Estimates from a network trained on simulations for possibly hypothetical materials:

When tetragonal CaHI(001)/orthorhombic MgB₄(101) is calculated with ML-r2SCAN+rVV10 (remark: this method failed a lab check), the work of separation (WoS) is 0.37 J/m^2.

When Co14 Ni6 Pt2 Y3 in Cmce is calculated with ML-PBEsol, the bulk resistivity at room temperature is 22.2 μΩ·cm.